Estimated by a model fitted to DFT

| formula | symmetry | case | theory | remark | result |
|---|---|---|---|---|---|
| bulk 2H-WSe2 | - | single Mn interstitial next to substitutional Ca on the W site | surrogate HSE06 | shallow levels aren't counted | transition level above valence band (0/-1) 1.28 eV |
| monoclinic ZrO2 | P21/c | Lu_Zr-Zn_Zr complex | surrogate HSE06 | - | binding energy (attraction positive) for Lu_Zr(-1) + Zn_Zr(-2) → Lu_Zr–Zn_Zr(-3) -0.22 eV |
| α-Al2O3 | - | chlorine replacing an oxygen atom next to phosphorus substituting for aluminum | estimated HSE06 | - | binding energy of the pair in charge state -1 1.98 eV |
| monoclinic HfO2 | - | F on O's site next to Li on Hf's site | estimated HSE06 | - | binding energy (positive if they attract) (F_O(+1) + Li_Hf(-1) → F_O–Li_Hf(0)) 0.94 eV |
| zinc-blende InP | - | cadmium in place of one indium atom next to silicon in place of one phosphorus atom | surrogate HSE06 | shallow levels aren't counted | ε(0/-1) referenced to the valence band edge 0.18 eV |
| rhombohedral LaAlO3 | R-3c | Ni_i defect and Cu on the La sublattice on neighbouring sites | ML-estimated HSE06 | - | stabilization energy of the pair in Cu_La(-1) + Ni_i(+3) → Cu_La–Ni_i(+2) 2.54 eV |
| 4H-SiC | - | Au_Si-Ni_C pair | ML-HSE06 | shallow levels aren't counted | E_C − ε(+2/+1) 2.93 eV |
| rutile GeO2 | - | C on the O site adjacent to vanadium in an interstitial position | ML-predicted DFT-HSE06 | shallow levels aren't counted | transition level above valence band (+3/+2) 1.19 eV |